technetium trifluoride (space group No. 12) was studied in ML-PBEsol+U (remark: without LO-TO splitting), where its highest zone-center phonon frequency equals 603 cm-1.
Within ML-r2SCAN+U, BaCe3HfAu2O13 (space group No. 9) (remark: without LO-TO splitting) is found to have a highest zone-center phonon frequency of 701 cm-1.